All results below come from a machine-learned surrogate that estimates what the named method would give; none is a calculation or measurement. Some random noise has been added.

The entry for the Ta-Y pair (Ta<sub>i</sub>–Y<sub>Si</sub>) in zinc-blende SiGe (alloy in an ordered configuration) records the ML-estimated HSE06 E<sub>bind</sub> (neutral defects, isolated defects minus complex) as about 1.97 eV.
The ML-estimated HSE06 number for the association energy for neutral pair from neutral constituents (energy released on pairing) of the As_Ge–F_i center in zincblende SiGe (ordered mixed crystal) is 1.57 eV.
The ML-estimated HSE06 functional places the E<sub>bind</sub> for neutral pair from neutral constituents (positive means attraction) for a nickel interstitial paired with a vacant oxygen site in θ-Al<sub>2</sub>O<sub>3</sub> at 3.8 eV.
Estimated incremental interstitial binding energy for a single Fe interstitial bound to a monovacancy with two Sn substituted in its first shell in Ge (germanium) (remark: all defects neutral) (ML-estimated HSE06): 3.0 eV.
For reference, the ML-estimated HSE06 binding energy (positive if they attract) (between neutral defects) for the F–C complex (F_O–C_O) in rocksalt magnesia is 4.4 eV.
The relaxed work of adhesion obtained with ML-estimated r2SCAN+rVV10 for the Ni(001)/TiN(001) (rock salt type) interface with Cl impurities at 5.0e14 cm⁻² (remark: this method has passed no lab check, and failed one on pairs that react) is 0.8 J m⁻².
We report the ML-estimated r²SCAN interface segregation energy (referenced to the dopant inside the semiconductor, negative if the best interface site attracts it) for Se at a site normally held by Si at the plane of contact between ScRu (relaxed from COD 1523180) and Si(111) (remark: an idealized interface) as -2.5 eV.
With ML-estimated r²SCAN, the minimum segregation energy (interface minus semiconductor interior, at the most favourable site) for the EuSi2/Si(110) heterointerface hosting substitutional Te on the Si site (remark: an idealized interface) is -2.9 eV.
